Estimates, from a fitted model

Hi all, just a reminder that the ML-estimated work function Φ of InPrSr3S6 is 4.39 eV. Hi all, just a reminder that the ML-estimated work function Φ of Ga6Ba is 3.59 eV.